1. Rh(001) bonded to polar orthorhombic hafnia-type ZrO$_{2}$(100): ML-r²SCAN+rVV10 (remark: this method failed a lab check) work of separation 1.9 J/m²
2. (100) CaCd$_{2}$Te$_{3}$ surface (Imm2, orthorhombic), from the bulk band edges: ML-r²SCAN+rVV10 ionization energy 5.7 eV
3. (100) CdSe$_{2}$ surface (Pna2$_{1}$, orthorhombic): ML-r2SCAN surface energy 0.3 J/m²
4. (110) Fe$_{3}$Ga surface (Fm-3m, cubic): ML-RPBE adsorption energy of H by RPBE -0.6 eV
5. Rb$_{2}$AgNbO$_{4}$ (R3, rhombohedral): ML-HSEsol static dielectric constant 7
6. amorphous Si51Y46Sr3 oxide: ML-r2SCAN (remark: a learned potential made the glass) estimated gap with tail states 4.6 eV
7. Sr$_{5}$CeIr$_{6}$ (Cmmm, orthorhombic): ML-r2SCAN estimated band gap 0.0 eV
8. SrRhGeN (P4/nmm, tetragonal): ML-r2SCAN bulk modulus 110 GPa